Machine-learning estimates, not calculations

According to estimated HSE06, a vacancy of Ge next to interstitial N in diamond-cubic Ge (Fd-3m) has a binding energy E_b for Fermi level at the conduction band minimum (energy released on pairing) of 1.57 eV.
At the estimated HSE06 level, interstitial Nb (Nbᵢ) diffusion in bixbyite indium sesquioxide (charge state +4) shows a migration barrier of 1.61 eV.
At the surrogate HSE06 level, In on B's site next to S on N's site in BN (F-43m) shows a binding energy E_b for neutral pair from neutral constituents (energy released on pairing) of -0.39 eV.
At the ML-HSE06 level, a pair made of Ta at the Ca position and a Ni interstitial in calcium fluoride (Fm3̄m) shows a binding energy E_b for Ta(Ca) (q = -1) + Niᵢ (q = 0) -> (Ta(Ca)-Niᵢ) (q = -1) (energy released on pairing) of 1.28 eV.
According to ML-predicted HSE06, a pair made of the Al vacancy and a Fe interstitial in rhombohedral perovskite lanthanum aluminum oxide has a binding energy E_b for V(Al) (q = -2) + Feᵢ (q = +3) -> (V(Al)-Feᵢ) (q = +1) (energy released on pairing) of 4.05 eV.
At the surrogate HSE06 level, a pair made of Sn at the In position and Zr at the In position in indium(III) phosphide shows a binding energy E_b for neutral pair from neutral constituents (energy released on pairing) of -0.28 eV.
According to ML-predicted HSE06, a pair made of Pt at the C position and Zn at the Si position in 3C-silicon carbide has a binding energy E_b for Pt(C) (q = +2) + Zn(Si) (q = -1) -> (Pt(C)-Zn(Si)) (q = +1) (energy released on pairing) of 3.24 eV.
At the ML-estimated HSE06 level, a pair made of a F interstitial and a F interstitial in zinc(II) oxide (remark: shallow levels aren't counted) shows a transition level ε(0/−1) measured from the VBM of 1.4 eV.